ML-HSE06 gives Lu3SCl7 (P3m1) an estimated direct band gap of 5.1 eV.
ML-r²SCAN gives K2Cd2S3O12 (#19) a maximum longitudinal piezoelectric modulus e of 0.1 C/m2.
ML-r²SCAN+rVV10 gives W17SnS36 (#187) a ρ of 7.2 g/cm³.
ML-r²SCAN predicts that VIrO4 (#63) has a magnetisation μ_0M of 0.00 T.